Machine-learning estimates, not calculations

{"formula": "TaC", "case": "K_C–V_C pair, rock-salt", "xc": "ML-estimated r2SCAN", "kinetic barrier to long-range diffusion [eV]": 3.95}
{"formula": "C", "sg": "Fd-3m", "case": "Bi_C-Mg_C complex", "xc": "ML-predicted HSE06", "defect-pair binding energy for Bi_C(+1) + Mg_C(-1) → Bi_C–Mg_C(0) [eV]": 4.65}
{"formula": "diamond cubic Si", "sg": "Fd-3m", "case": "vacant Si site adjacent to Cr occupying one Si site", "xc": "estimated HSE06", "binding energy with pair and constituents neutral [eV]": 2.12}
{"formula": "ZrO2", "case": "Mo(i) [+6], tetragonal", "xc": "ML-r2SCAN", "kinetic barrier to long-range diffusion [eV]": 2.88}
{"formula": "monoclinic HfO2", "case": "Co_i-Ni_i complex", "xc": "estimated HSE06", "remark": "shallow levels aren't counted", "transition level above valence band (+1/0) [eV]": 4.1}
{"formula": "β-Ga2O3", "case": "nearest-neighbor pair of a Na_i interstitial and niobium replacing a gallium atom", "xc": "surrogate HSE06", "binding energy (positive if they attract) (Nb_Ga(0) + Na_i(+1) → Nb_Ga–Na_i(+1)) [eV]": 0.09}
{"formula": "cuprite Cu2O", "case": "N at an O site next to an extra, interstitial C atom", "xc": "ML-estimated HSE06", "binding energy at E_F = the conduction band's bottom [eV]": -0.06}
{"formula": "SiC", "sg": "P63mc", "case": "Cu_int in the 0 charge state, 4H", "xc": "surrogate HSE06", "rate-limiting migration barrier [eV]": 0.99}
{"formula": "cubic Y2O3", "sg": "Ia-3", "case": "Ag_Y-Hf_Y pair", "xc": "ML-HSE06", "energy lowering upon pairing, Ag_Y(-2) + Hf_Y(0) → Ag_Y–Hf_Y(-2) [eV]": 0.3}
{"formula": "SrTiO3", "sg": "I4/mcm", "case": "As(O) diffusing via V(O) in charge state -1, tetragonal", "xc": "estimated r2SCAN", "long-range migration barrier [eV]": 2.52}
{"formula": "alpha-Al2O3", "sg": "R-3c", "case": "Ag on Al's site next to N on O's site", "xc": "ML-predicted HSE06", "remark": "shallow levels aren't counted", "+3/+2 level relative to the VBM [eV]": 0.74}
{"formula": "rhombohedral LaAlO3", "case": "substitutional Hf on the La site next to a single Ga atom replacing Al", "xc": "surrogate HSE06", "binding energy evaluated at the valence band's top [eV]": 0.05}
{"formula": "Hf0.5Zr0.5O2 in hafnia's polar orthorhombic form, with Hf and Zr in alternate (001) planes", "case": "Be on Zr's site next to a vacancy of O", "xc": "estimated HSE06", "remark": "shallow levels aren't counted", "transition level above valence band (0/-1) [eV]": 4.62}
{"formula": "cubic In2O3", "case": "single Hf atom replacing In next to the La_In substitutional defect", "xc": "estimated HSE06", "binding energy, neutral complex from neutral partners [eV]": 0.12}
{"formula": "w-AlN", "case": "Fe on Al's site next to S on N's site", "xc": "estimated HSE06", "remark": "shallow levels aren't counted", "thermodynamic charge transition level (0/-1) from the valence band [eV]": 5.57}
{"formula": "GaAs", "sg": "F-43m", "case": "interstitial fluorine diffusion, zinc-blende, charge +1", "xc": "estimated HSE06", "activation energy for migration [eV]": 1.67}
{"formula": "hexagonal GaN", "case": "Mg_Ga-Te_N pair", "xc": "ML-estimated HSE06", "association energy for Mg_Ga(-1) + Te_N(+2) → Mg_Ga–Te_N(+1) [eV]": 1.51}
{"formula": "zinc-blende GaSb", "case": "Be interstitial in charge state +2", "xc": "ML-estimated r2SCAN", "migration enthalpy [eV]": 0.48}
{"formula": "InP", "case": "mobile interstitial Pt carrying total charge 0, zinc-blende", "xc": "ML-estimated r2SCAN", "migration barrier [eV]": 0.74}